Rough figures, taken from calculations and perturbed at random

Formula & Space group & System & Functional & Remark & Result \\
\hline
zinc-blende gallium arsenide & F-43m & complex of Ga-site Zn and As-site Te (Zn$_{\mathrm{Ga}}$–Te$_{\mathrm{As}}$) & approximate HSE06 & - & pair binding energy for E$_F$ at the CBM (> 0 is attractive) 0.44 eV \\
bixbyite In2O3 & Ia-3 & N on O's site next to Si on In's site & approximate HSE06 & the host may rearrange around N_O–Si_In(+2) & pair binding energy for (N$_{\mathrm{O}}$-Si$_{\mathrm{In}}$)$^{2+}$ from N$_{\mathrm{O}}^{+}$ + Si$_{\mathrm{In}}^{+}$ (> 0 is attractive) 1.35 eV \\
α-germanium & - & complex of In at a substitutional site and C at a substitutional site (In$_{\mathrm{Ge}}$–C$_{\mathrm{Ge}}$) & approximate HSE06 & - & pair binding energy for (C$_{\mathrm{Ge}}$-In$_{\mathrm{Ge}}$)$^{-}$ from C$_{\mathrm{Ge}}^{0}$ + In$_{\mathrm{Ge}}^{-}$ (> 0 is attractive) 0.91 eV \\
monoclinic IGZO & P2/m & complex of Zn-site Li and Ga-site Al (Li$_{\mathrm{Zn}}$–Al$_{\mathrm{Ga}}$), compositionally ordered alloy & approximate HSE06 & - & pair binding energy for (Al$_{\mathrm{Ga}}$-Li$_{\mathrm{Zn}}$)$^{-}$ from Al$_{\mathrm{Ga}}^{0}$ + Li$_{\mathrm{Zn}}^{-}$ (> 0 is attractive) 0.2 eV \\
hexagonal gallium nitride & - & complex of a Ga-site vacancy and N-site P (V$_{\mathrm{Ga}}$–P$_{\mathrm{N}}$) & approximate HSE06 & P_N–v_Ga(0) can rearrange into a lower defect; P_N–v_Ga can rearrange into a lower defect & pair binding energy for (P$_{\mathrm{N}}$-V$_{\mathrm{Ga}}$)$^{0}$ from P$_{\mathrm{N}}^{0}$ + V$_{\mathrm{Ga}}^{0}$ (> 0 is attractive) 2.08 eV \\
zircon (ZrSiO$_4$) & - & complex of O-site F and Si-site Al (F$_{\mathrm{O}}$–Al$_{\mathrm{Si}}$) & approximate HSE06 & - & pair binding energy for (Al$_{\mathrm{Si}}$-F$_{\mathrm{O}}$)$^{-}$ from Al$_{\mathrm{Si}}^{-}$ + F$_{\mathrm{O}}^{0}$ (> 0 is attractive) 0.65 eV \\
polar orthorhombic hafnium oxide & Pca2$_1$ & complex of a native O interstitial and an interstitial H atom (O$_{\mathrm{i}}$–H$_{\mathrm{i}}$) & approximate HSE06 & - & pair binding energy for (H$_{\mathrm{i}}$-O$_{\mathrm{i}}$)$^{2+}$ from H$_{\mathrm{i}}^{+}$ + O$_{\mathrm{i}}^{+}$ (> 0 is attractive) 0.28 eV \\
4H-SiC & P63mc & interstitial F next to interstitial O & approximate HSE06 & - & pair binding energy for (F$_{\mathrm{i}}$-O$_{\mathrm{i}}$)$^{-}$ from F$_{\mathrm{i}}^{-}$ + O$_{\mathrm{i}}^{0}$ (> 0 is attractive) 1.47 eV \\
A-lanthanum oxide & - & complex of La-site Zr and La-site Sr (Zr$_{\mathrm{La}}$–Sr$_{\mathrm{La}}$) & approximate HSE06 & the host may rearrange around Sr_La–Zr_La(+1) & pair binding energy for (Sr$_{\mathrm{La}}$-Zr$_{\mathrm{La}}$)$^{+}$ from Sr$_{\mathrm{La}}^{0}$ + Zr$_{\mathrm{La}}^{+}$ (> 0 is attractive) 0.49 eV \\
low quartz (silica) & - & complex of Si-site Sn and Si-site B (Sn$_{\mathrm{Si}}$–B$_{\mathrm{Si}}$) & approximate HSE06 & - & pair binding energy for (B$_{\mathrm{Si}}$-Sn$_{\mathrm{Si}}$)$^{-}$ from B$_{\mathrm{Si}}^{-}$ + Sn$_{\mathrm{Si}}^{0}$ (> 0 is attractive) 0.28 eV \\
hexagonal boron nitride & - & complex of N-site C and a B-on-N antisite (C$_{\mathrm{N}}$–B$_{\mathrm{N}}$) & approximate HSE06 & - & pair binding energy for (B$_{\mathrm{N}}$-C$_{\mathrm{N}}$)$^{-}$ from B$_{\mathrm{N}}^{0}$ + C$_{\mathrm{N}}^{-}$ (> 0 is attractive) 0.3 eV \\
monoclinic zirconia & P2$_1$/c & complex of Zr-site Si and Zr-site Sc (Si$_{\mathrm{Zr}}$–Sc$_{\mathrm{Zr}}$) & approximate HSE06 & the host may rearrange around Sc_Zr–Si_Zr(+2); the host may rearrange around Sc_Zr(+1) & pair binding energy for Fermi level at the host's own trapped hole's level (> 0 is attractive) 0.16 eV \\
monoclinic HZO & Pc & complex of Hf-site Ti and O-site F (Ti$_{\mathrm{Hf}}$–F$_{\mathrm{O}}$), compositionally ordered alloy & approximate HSE06 & - & pair binding energy for neutral defects (> 0 is attractive) 2.27 eV \\
cubic boron arsenide & F-43m & complex of an As-site vacancy and As-site C (V$_{\mathrm{As}}$–C$_{\mathrm{As}}$) & approximate HSE06 & C_As–v_As(0) can rearrange into a lower defect; v_As(0) can rearrange into a lower defect & pair binding energy for neutral defects (> 0 is attractive) 1.55 eV \\
rutile germanium dioxide & P4$_2$/mnm & complex of an O-site vacancy and O-site F (V$_{\mathrm{O}}$–F$_{\mathrm{O}}$) & approximate HSE06 & - & pair binding energy for (F$_{\mathrm{O}}$-V$_{\mathrm{O}}$)$^{3+}$ from F$_{\mathrm{O}}^{+}$ + V$_{\mathrm{O}}^{2+}$ (> 0 is attractive) -0.2 eV \\
rhombohedral perovskite lanthanum aluminate & - & complex of an interstitial H atom and O-site F (H$_{\mathrm{i}}$–F$_{\mathrm{O}}$) & approximate HSE06 & - & pair binding energy for neutral defects (> 0 is attractive) 2.91 eV \\
wurtzite aluminum nitride & - & complex of Al-site Si and Al-site B (Si$_{\mathrm{Al}}$–B$_{\mathrm{Al}}$) & approximate HSE06 & - & pair binding energy for (B$_{\mathrm{Al}}$-Si$_{\mathrm{Al}}$)$^{2+}$ from B$_{\mathrm{Al}}^{+}$ + Si$_{\mathrm{Al}}^{+}$ (> 0 is attractive) -0.45 eV \\
wurtzite zinc oxide & P6$_3$mc & complex of Zn-site Al and Zn-site Al (Al$_{\mathrm{Zn}}$–Al$_{\mathrm{Zn}}$) & approximate HSE06 & - & pair binding energy for neutral defects (> 0 is attractive) -0.48 eV \\
diamond cubic silicon & Fd-3m & complex of an interstitial Fe atom and Ge at a substitutional site (Fe$_{\mathrm{i}}$–Ge$_{\mathrm{Si}}$) & approximate HSE06 & - & pair binding energy for (Ge$_{\mathrm{Si}}$-Fe$_{\mathrm{i}}$)$^{+}$ from Ge$_{\mathrm{Si}}^{0}$ + Fe$_{\mathrm{i}}^{+}$ (> 0 is attractive) 0.05 eV \\
monoclinic gallium oxide & - & complex of Ga-site Li and O-site F (Li$_{\mathrm{Ga}}$–F$_{\mathrm{O}}$) & approximate HSE06 & - & pair binding energy for (F$_{\mathrm{O}}$-Li$_{\mathrm{Ga}}$)$^{+}$ from F$_{\mathrm{O}}^{+}$ + Li$_{\mathrm{Ga}}^{0}$ (> 0 is attractive) 0.83 eV \\
2H-MoS2 & P63/mmc & O on S's site next to W on Mo's site & approximate HSE06 & - & pair binding energy for (O$_{\mathrm{S}}$-W$_{\mathrm{Mo}}$)$^{0}$ from O$_{\mathrm{S}}^{0}$ + W$_{\mathrm{Mo}}^{0}$ (> 0 is attractive) -0.25 eV \\
θ-alumina & - & complex of an Al-site vacancy and O-site N (V$_{\mathrm{Al}}$–N$_{\mathrm{O}}$) & approximate HSE06 & N_O–v_Al(-4) may not be converged; N_O–v_Al can rearrange into a lower defect; v_Al(-3) may not be converged & pair binding energy for (N$_{\mathrm{O}}$-V$_{\mathrm{Al}}$)$^{4-}$ from N$_{\mathrm{O}}^{-}$ + V$_{\mathrm{Al}}^{3-}$ (> 0 is attractive) -1.64 eV \\
zircon-type hafnium silicate & - & complex of Hf-site Ti and Si-site B (Ti$_{\mathrm{Hf}}$–B$_{\mathrm{Si}}$) & approximate HSE06 & - & pair binding energy for E$_F$ at the CBM (> 0 is attractive) -0.25 eV \\
zinc-blende SiGe & F-43m & P on Ge's site next to interstitial H, an ordered alloy & approximate HSE06 & - & pair binding energy for (P$_{\mathrm{Ge}}$-H$_{\mathrm{i}}$)$^{0}$ from P$_{\mathrm{Ge}}^{+}$ + H$_{\mathrm{i}}^{-}$ (> 0 is attractive) 1.07 eV \\
anatase titanium dioxide & - & complex of a Ti-site vacancy and Ti-site Nb (V$_{\mathrm{Ti}}$–Nb$_{\mathrm{Ti}}$) & approximate HSE06 & the host may rearrange around Nb_Ti–v_Ti(0); the host may rearrange around v_Ti(0) & pair binding energy for neutral defects (> 0 is attractive) 2.15 eV \\